Task: estimate the ML-r2SCAN+rVV10 with HSE06 band edges result for Fm-3m NaCl(100) on Fd-3m Si(100), fit 3.
Answer: E_c(NaCl) - E_c(Si) 1.8 eV